Q: What does ML-r2SCAN with HSE06 band edges give for the AuZn/SiGe (100) contact (remark: this method failed a lab check)?
A: The electron barrier is 0.84 eV.

Task: estimate the ML-RPBE result for a (10-1)-oriented Ag7Ga3 surface (space group C2/m).
Answer: adsorption energy of H by RPBE 0.34 eV

Task: estimate the ML-r²SCAN result for ZrZn2 (space group Cmmm).
Answer: predicted band gap 0.00 eV

Q: What does ML-r2SCAN+rVV10 give for KGdSiSe4 (space group P21)?
A: The shear modulus is 14.4 GPa.

Q: What does ML-r2SCAN+rVV10 give for a (11-23)-oriented Cd4Te3S surface (space group R3m)?
A: The surface energy is 0.45 J/m².

Task: estimate the ML-r2SCAN+rVV10 result for Rh(001) on N-ended Ta2N(0001) (ε-Fe2N structure) (remark: this method failed a lab check).
Answer: work of separation 3.18 J/m²

Task: estimate the ML-r2SCAN+rVV10 with HSE06 band edges result for lanthanum (111) on a Si-terminated lanthanum oxyorthosilicate (010) substrate.
Answer: electron barrier 1.24 eV

Task: estimate the ML-r2SCAN+rVV10 result for amorphous H66Al34 oxynitride with 47% N (remark: a learned potential made the glass).
Answer: density 3.10 g/cm³

Q: What does ML-HSE06 with spin–orbit coupling give for Hg0.125Cd0.3125Mg0.5625S0.75Te0.25/GaP0.4375Sb0.5625 on InP(001) (remark: this method failed a lab check)?
A: The hole barrier from the first layer into the second is -1.26 eV.

Task: estimate the ML-r2SCAN+rVV10 with HSE06 band edges result for ML bismuth oxybromide/zirconium nitride (100) (remark: this method failed a lab check).
Answer: electron barrier -0.87 eV

Task: estimate the ML-HSE06 result for Na2Ca3La5O8(SO4)2(OH)2Cl (space group C2/c).
Answer: predicted band gap 5.94 eV

Q: What does ML-HSE06 give for Se on P's site in Zn7P10 (space group Fdd2) (remark: further charges may be stable)?
A: The transition level above valence band (+1/0) is 2.09 eV.

Q: What does ML-r²SCAN give for Sb and As on each other's sites in AsSb2 (space group Fddd) (charge: 0)?
A: The energy to exchange two nearby atoms is 0.10 eV.

Q: What does ML-r2SCAN+rVV10 give for Gd3BiO3 (100) [C2/m] on top of SmSI (0001) [R-3m] (remark: this method failed a lab check)?
A: The work of separation is 0.42 J/m².

Q: What does ML-r2SCAN with HSE06 band edges give for V3Rh on AlGaN2(000-1) (remark: this method failed a lab check)?
A: The electron barrier is 1.87 eV.

Q: What does ML-HSE06 give for melt-quenched amorphous (TiO2)0.621(SiO2)0.326(Ta2O5)0.053 (remark: a learned potential made the glass)?
A: The predicted gap with tail states is 4.21 eV.

Task: estimate the ML-r²SCAN result for Ga2B4O9 (space group P-1).
Answer: electronic permittivity by r2SCAN 3.01

Q: What does ML-r2SCAN+rVV10 give for melt-quenched amorphous As43Se57 (at.%) (remark: a learned potential made the glass)?
A: The formation energy is -0.02 eV/atom.

Task: estimate the ML-r²SCAN result for Mg4TcIn8Sn3As16 (space group I-4m2).
Answer: electronic permittivity by r2SCAN 12.2

Task: estimate the ML-r2SCAN with HSE06 band edges result for the IrGa/cadmium telluride (110) contact (remark: this method failed a lab check).
Answer: electron barrier 0.19 eV

Q: What does ML-r²SCAN give for Sr2Nb3Gd (space group Fmmm)?
A: The plasma frequency is 2.55 eV.

Task: estimate the ML-r2SCAN+rVV10 result for bilayer TiZrSe4 (remark: this method failed a lab check).
Answer: work of separation 0.308 J/m²

Task: estimate the ML-r2SCAN+rVV10 result for cadmium tin phosphide (110) [I-42d] on top of cadmium telluride (100) [F-43m] (remark: this method failed a lab check).
Answer: work of separation 0.58 J/m²

Task: estimate the ML-r²SCAN result for Ti in dilute solid solution in Hf (hafnium metal) (space group P63/mmc).
Answer: heat of solution from its element 0.21 eV

Task: estimate the ML-r2SCAN+rVV10 result for melt-quenched amorphous (ZnO)0.553(In2O3)0.176(HfO2)0.271 (remark: a learned potential made the glass).
Answer: formation energy -2.22 eV/atom

Task: estimate the ML-r2SCAN with HSE06 band edges result for the Ni3Sn4/β-Ga2O3 (100) contact (remark: this method failed a lab check).
Answer: electron barrier 0.57 eV

Q: What does ML-r²SCAN give for Ti2PdZn3 (space group P-6)?
A: The shear modulus is 54 GPa.

Q: What does ML-r²SCAN give for a (010)-oriented In2P4H3Rh5 surface (space group Pmc21)?
A: The adsorption energy of N by r2SCAN is 0.72 eV.

Task: estimate the ML-r2SCAN+rVV10 result for melt-quenched amorphous Hf0.73Bi0.22Sr0.05O1.14N0.47 (remark: a learned potential made the glass).
Answer: formation energy -2.71 eV/atom

Q: What does ML-r2SCAN+rVV10 give for Pr6OsBr10 (space group P-1)?
A: The mean electron effective mass is 7.1 electron masses.

Task: estimate the ML-r²SCAN result for Dy2CdGe4O12 (space group P-1).
Answer: hole mass 6.3 m_e

Task: estimate the ML-r²SCAN result for MgLaScZrO6 (space group C2/m) (remark: without LO-TO splitting).
Answer: highest zone-center phonon frequency 718 cm⁻¹